Approximate values from a learned model for possibly hypothetical materials (not calculations).

formula & space group & case & theory & result \\
\hline
Ca7Y7Ir10O50 & P-62m, hexagonal & (11-21) facet & ML-r²SCAN & adsorption energy of H2O by r2SCAN -1.2 eV \\
NdCu4Ga & F-43m & (111) surface & ML-RPBE & adsorption energy of CO by RPBE -1.1 eV \\
Rh2NbGa & I4/mmm, tetragonal & (112) facet & an ML model of the study of adsorption in HSE06 (starting from r2SCAN's structures) & adsorption energy of S by HSE06 -2.0 eV \\
Y2ScRh3 & Cmmm, orthorhombic & (131) facet & ML-r²SCAN & adsorption energy of H by r2SCAN -0.9 eV \\
Sc3V7C8 & R-3m & (10-17) surface & ML-RPBE & adsorption energy of H by RPBE -0.9 eV \\
Th2Zr3Sc25N27 & Fmm2, orthorhombic & (100) facet & ML-r²SCAN & adsorption energy of S by r2SCAN -2.8 eV \\
Mg32C15As & Im-3m, cubic & (211) facet & ML-RPBE & adsorption energy of CO by RPBE -1.4 eV \\
Hf3V2N3 & I4/mmm, tetragonal & (100) facet & ML-RPBE & adsorption energy of C by RPBE 0.7 eV \\
In16Se21S3 & Cc, monoclinic & (010) facet & an ML model of the study of adsorption in HSE06 (starting from r2SCAN+rVV10's structures) & adsorption energy of H by HSE06 -0.1 eV \\
MAX-phase Ti2GaN & - & (10-10) facet & an ML model of the study of adsorption in HSE06+D4 (starting from r2SCAN's structures) & adsorption energy of OH by HSE06+D4 -1.7 eV \\
La4SiBiTe2 & P2/m, monoclinic & (101) facet & an ML model of the study of adsorption in HSE06+D4 (starting from r2SCAN's structures) & adsorption energy of H by HSE06+D4 -0.4 eV \\
AlTi3O6 & Pna2_1, orthorhombic & (110) facet & an ML model of the study of adsorption in HSE06 (starting from r2SCAN's structures) & adsorption energy of CO by HSE06 -0.9 eV \\